According to ML-r²SCAN+rVV10, a-Sb18Si30S52 (remark: a learned potential made the glass) has a mass density of 2.68 g/cm³. According to ML-r2SCAN meta-GGA, a (1 1 2)-oriented surface of LiRhIn4 (space group I4/mcm) has a surface energy per unit area of 0.74 J/m^2. According to ML-r2SCAN meta-GGA, Hf3ReTc2 (space group P4/mmm) has a shear modulus of 83 GPa. According to ML-r²SCAN+rVV10, non-crystalline Si–Zr–O–N (24.1 at.% Si, 13 at.% Zr, 40.9 at.% O and 22 at.% N) (remark: a learned potential made the glass) has a modulus of elasticity of 125 GPa. At the ML-r2SCAN meta-GGA level, NiPd3Te (space group I4/mmm) (remark: without LO-TO splitting) shows a highest optical phonon frequency at Γ of 217 cm^-1. At the ML-HSE06 hybrid DFT level, C_N in SmWN3 (space group P21/m) (remark: further charges may be stable; 4f levels left out) shows a charge-state transition level (0/-1) referenced to the VBM of 0.86 eV. At the ML-r2SCAN meta-GGA level, amorphous Fe72Si13B15 (remark: a learned potential made the glass; the modulus is about 15% above a fully relaxed glass's) shows a modulus of elasticity of 171 GPa. According to ML-HSE06+SOC, the In0.4375Al0.5Ga0.0625P/GaAsP (P fraction 0.5625) interface, (110) orientation, at the in-plane lattice constant of GaAs (remark: this method failed a lab check) has an Ec(GaAs0.4375P0.5625) - Ec(In0.4375Al0.5Ga0.0625P) of 0.05 eV. At the ML-r²SCAN+rVV10 level, CuAu3 (111) (Pm-3m)/Te (10-10) (P3121) (remark: this method failed a lab check) shows an ideal work of separation (W_sep) of 0.98 J/m^2. At the ML-r2SCAN meta-GGA level, V7Fe16Co7NiW (space group P4/mmm) shows a B0 of 166 GPa. According to ML-r²SCAN with HSE06's shift, amorphous Ta36Ti37Zr18Al9 oxide (remark: a learned potential made the glass; this method failed a lab check) has an estimated Tauc-plot optical bandgap of 4.32 eV. According to ML-r2SCAN meta-GGA, a (1 2 1)-oriented surface of TiWSn (space group Imma) has a surface energy per unit area of 1.65 J/m^2. At the ML-r²SCAN+U level, Ba6Sc5Fe7Sn2O27 (space group P-1) shows a hole effective mass of 19.1 m_0. At the ML-r2SCAN meta-GGA level, Mn at infinite dilution in Al (space group Fm-3m) shows an E_sol relative to the pure solute element of -0.61 eV. According to ML-HSE06+SOC, the InAs/In0.1875Al0.3125Ga0.5Sb interface, (001) orientation, at the in-plane lattice constant of InP (remark: this method failed a lab check) has an Ec(In0.1875Al0.3125Ga0.5Sb) - Ec(InAs) of 1.06 eV. At the ML-r²SCAN with hybrid band edges level, the 4H-SiC/a-Ga0.6Ti0.4O1.5 interface (remark: a learned potential made the glass; this method failed a lab check) shows an Ec(Ga0.6Ti0.4O1.5) - Ec(4H-SiC) of -0.06 eV. At the ML-r2SCAN meta-GGA level, Zr2CrZn (space group P4/mmm) shows a shear modulus of 41.6 GPa. According to ML-r2SCAN meta-GGA, SrTe2 (space group I4/mcm) has a r2SCAN electronic dielectric constant of 7.98. According to an ML model of the study of adsorption in HSE06 (starting from r²SCAN's structures), a (0 0 1)-oriented surface of Ir6Pd2B8Br3 (space group P-1) has an Ead of H using HSE06 of -0.38 eV. According to ML-r2SCAN meta-GGA, KGd2NbO6 (space group C2/m) has an effective mass of electrons of 4.1 m_0. At the ML-r2SCAN meta-GGA level, Y3Ga11 (space group Immm) shows a B0 of 75 GPa. According to ML-HSE06 hybrid DFT, Ge3PdPt2Cl3F12 (space group C2) has an estimated band gap Eg of 1.97 eV. According to ML-r2SCAN meta-GGA, PrAl5Ga7Ag2 (space group P4/mnc) has a plasma frequency ωp of 5.03 eV. According to ML-r2SCAN meta-GGA, HfTi2AlN (space group P4/mmm) has a formation enthalpy of -0.99 eV atom⁻¹.